A fitted model's guesses for real and hypothetical materials (not calculations):

Formula	Space group	Method	Enthalpy of formation [eV per atom]
Y16In3Cu21	R3m	ML-r2SCAN	-0.25
Sr6Zn4Bi5Au8	Cmmm	ML-r2SCAN+rVV10	-0.64
orthorhombic AuAlSe<sub>2</sub>	No. 26	ML-r2SCAN	-0.62
monoclinic Li<sub>2</sub>ZnSe<sub>5</sub>	No. 15	ML-r2SCAN+U	-0.69
CaLaPtAg	Amm2	ML-r2SCAN	-0.74
tetragonal Te<sub>4</sub>Ge<sub>2</sub>Bi	No. 122	ML-r2SCAN+rVV10	-0.03
orthorhombic K<sub>5</sub>CdI<sub>4</sub>Cl<sub>3</sub>	No. 71	ML-r2SCAN+rVV10	-1.73
NaLa7Al4Si4Zn2Te2	R-3m	ML-r2SCAN+rVV10	-0.87
Bi2In4O9	P-3c1	ML-r2SCANh	-1.57
trirutile-type NiSb<sub>2</sub>O<sub>6</sub>	-	ML-r2SCAN+U+rVV10	-1.63
rhombohedral LaYSe<sub>2</sub>F<sub>2</sub>	No. 166	ML-r2SCAN+rVV10	-3.29
Zn2Nb2Te5	Cm	ML-r2SCAN+rVV10	-0.44